These calculated values have been blurred a little, so none is exact.

At the approximate r2SCAN+rVV10 with HSE06 band edges level, the valence-band offset (GeO₂ minus P) for the tetragonal GeO₂ (100)/P (010) heterointerface is about -4.62 eV.
Note that the approximate DFT-HSE06 association energy (energy released on pairing) for neutral defects for the Zr_La-Al_La associate in A-type La₂O₃ (remark: a level of Zr_La(0) may be missing) is about 0.11 eV.
Approximate r2SCAN (Ansatz, on VASP's structure, k points: 4) energy change on segregation from the bulk for Al for Si in plane 1 (site 2, with 1 Ti, 2 Ge and 2 Si as neighbours) at a contact of amorphous Ti0.33(Si,Ge)0.67 on Si0.5Ge0.5, sample 2: about -0.25 eV.
For the (0/2-) defect level below the bottom of the conduction band for Se vacancy in zinc-blende ZnSe (F-43m) (remark: at or just beyond a band edge in HSE06), the approximate DFT-HSE06 value is about -0.06 eV.
In approximate r2SCAN+rVV10 with HSE06 band edges, the conduction-band offset (HgCdTe₂ minus Ca₂Si) associated with the HgCdTe₂ (001) [zincblende (100)]/Ca₂Si (100) heterointerface is about -0.94 eV.
Evaluating the (-/2-) defect level below the bottom of the conduction band for the S_O-Nb_Hf associate in monoclinic HfO₂ (remark: some electrons of Nb_Hf–S_O(-2) may be the host's own; a level of Nb_Hf–S_O may be missing) with approximate DFT-HSE06 gives -0.02 eV.
Approximate DFT-r2SCAN puts the E_seg,min for O in the Pt matrix (T = 700 K) at about -1.30 eV.
